These calculated values have been blurred a little, so none is exact.

In this work, the ideal work of separation (W_sep) for SiTe2(0001) covered by hexagonal La(0001) at the approximate r²SCAN+rVV10 level is 2.6 J/m².
The approximate r²SCAN+rVV10 data give the ideal work of separation (W_sep) for Bi2MoO6(120) covered by trigonal SiO2(10-10) as about 2.49 J/m².
The short answer is that the approximate r²SCAN+rVV10 ideal work of separation (W_sep) for Fd-3m TiW(100) [bcc (100)] on P-3m1 PtSe2(0001) is about 2.82 J/m².
For the separation work of Rh(001)/O-terminated PdCoO2(0001), approximate r²SCAN+rVV10 yields about 3.0 J/m².
The approximate r²SCAN+rVV10 number for the ideal work of separation (W_sep) of TlInS2(10-12) covered by ThTe(110) (remark: this method failed a lab check: work of separation) is about 1.64 J/m².
The table lists the approximate r²SCAN+rVV10 ideal work of separation (W_sep) for MgV2O6(001) covered by LaMg3(111) (remark: this method failed a lab check: work of separation) as 4.17 J/m².
In the approximate r²SCAN+rVV10 description of V(110)/Ta2O5(111) (remark: this method failed a lab check: a work of adhesion's change between two substrates), the separation work is 2.63 J/m².
Property: ideal work of separation (W_sep); system: Ag3AsS4(010) covered by Bi2Te2Se(0001); approximate r²SCAN+rVV10 value: 0.20 J/m².
The approximate r²SCAN+rVV10 prediction for the ideal work of separation (W_sep) of Ni2Si(001) covered by V3Sb(100) is 4.47 J/m².
